Estimates from a network trained on simulations for known or invented materials (not simulated directly):

With ML-r2SCAN+rVV10, we obtain for Y₃₈.₆Hf₁.₂O₆₀.₂ glass (remark: a learned potential made the glass) a density of 5.23 g/cm³.
With ML-r2SCAN, we obtain for IrAlSi glass (atomic ratio Ir:Al:Si = 29:11:60) (remark: a learned potential made the glass) a density of 7.79 g/cm³.
With ML-r2SCAN+rVV10, we obtain for Zn₂₅.₅Te₁₆.₃O₅₈.₂ glass (remark: a learned potential made the glass) a density of 5.57 g/cm³.
With ML-r2SCAN+rVV10, we obtain for Hf₁₃.₇Zn₁₁Sn₇.₆In₅.₇O₆₂ glass (remark: a learned potential made the glass) a density of 7.57 g/cm³.
Calculations on glassy FeCoB (atomic ratio Fe:Co:B = 44:23:33) with ML-r2SCAN (remark: a learned potential made the glass) yield a density of 7.38 g/cm³.
With ML-r2SCAN+rVV10, we obtain for GeSiTe glass (atomic ratio Ge:Si:Te = 12:52:36) (remark: a learned potential made the glass) a density of 4.10 g/cm³.
With ML-r2SCAN, we obtain for glassy MnSiP (atomic ratio Mn:Si:P = 80:3:17) (remark: a learned potential made the glass) a density of 5.82 g/cm³.
Calculations on amorphous silicon yttrium oxide (Y/(Si+Y) = 0.45) with ML-r2SCAN+rVV10 (remark: a learned potential made the glass) yield a density of 3.76 g/cm³.
With ML-r2SCAN+rVV10, we obtain for SnGeSbSe glass (atomic ratio Sn:Ge:Sb:Se = 14:12:4:70) (remark: a learned potential made the glass) a density of 4.65 g/cm³.
Calculations on Si₁₄Zr₁₃.₇Ge₅.₇O₆₆.₇ glass with ML-r2SCAN+rVV10 (remark: a learned potential made the glass) yield a density of 3.74 g/cm³.
Calculations on amorphous Co72Mn8Ta10Mo10 with ML-r2SCAN (remark: a learned potential made the glass) yield a density of 10.11 g/cm³.
Calculations on amorphous Sn76Co24 oxide with ML-r2SCAN+rVV10 (remark: a learned potential made the glass) yield a density of 6.42 g/cm³.
Calculations on amorphous Ti57Ta43 oxide with ML-r2SCAN+rVV10 (remark: a learned potential made the glass) yield a density of 5.82 g/cm³.
Calculations on amorphous Si56Ti24B20 oxide with ML-r2SCAN+rVV10 (remark: a learned potential made the glass) yield a density of 2.42 g/cm³.
Calculations on Te₁₅.₁Nb₁₂.₆Ta₃.₁O₆₉.₃ glass with ML-r2SCAN+rVV10 (remark: a learned potential made the glass) yield a density of 5.26 g/cm³.
With ML-r2SCAN, we obtain for glassy ZrCuTiTa (atomic ratio Zr:Cu:Ti:Ta = 55:19:19:7) (remark: a learned potential made the glass) a density of 7.12 g/cm³.
With ML-r2SCAN, we obtain for NiN glass (atomic ratio Ni:N = 79:21) (remark: a learned potential made the glass) a density of 7.99 g/cm³.
Calculations on amorphous Sb34Co34As12Te20 with ML-r2SCAN+rVV10 (remark: a learned potential made the glass) yield a density of 6.71 g/cm³.
Calculations on SiTeSe glass (atomic ratio Si:Te:Se = 15:25:60) with ML-r2SCAN+rVV10 (remark: a learned potential made the glass) yield a density of 4.30 g/cm³.
With ML-r2SCAN, we obtain for amorphous Co67Y21Hf12 (remark: a learned potential made the glass) a density of 8.27 g/cm³.
Calculations on amorphous Ir52Al48 oxynitride with 5% N with ML-r2SCAN+rVV10 (remark: a learned potential made the glass) yield a density of 6.60 g/cm³.
Calculations on PbSiSe glass (atomic ratio Pb:Si:Se = 56:4:40) with ML-r2SCAN+rVV10 (remark: a learned potential made the glass) yield a density of 7.39 g/cm³.
Calculations on amorphous Co72B24Mo4 with ML-r2SCAN (remark: a learned potential made the glass) yield a density of 8.38 g/cm³.
Calculations on Si₃₂.₂Y₁.₃O₆₆.₄ glass with ML-r2SCAN+rVV10 (remark: a learned potential made the glass) yield a density of 2.33 g/cm³.